Task: estimate the ML-r2SCAN+rVV10 with HSE06 band edges result for W at the Nb position in InNbO3 (P2_1/c) (remark: further charges may be stable).
Answer: transition level ε(+/0) measured from the VBM 0.98 eV

Q: What does ML-DFT (r2SCAN) give for YFeRuP2 (I-4m2)?
A: The modulus of rigidity (G) is 105 GPa.

Q: What does ML-DFT (r2SCAN) give for amorphous Zr–Ni–Ta (75 at.% Zr, 18 at.% Ni and 7 at.% Ta) (remark: a learned potential made the glass)?
A: The E_form is -0.03 eV/atom.

Task: estimate the ML-r2SCAN+rVV10 result for the (114) surface of PtYBi2 (I4/mmm).
Answer: E_surf 0.85 J/m²